# Estimates from a network trained on simulations

[ML-hybrid DFT (HSE06)] TlBiHf₂(BO₃)₄ (space group Cc): predicted band gap = 4.97 eV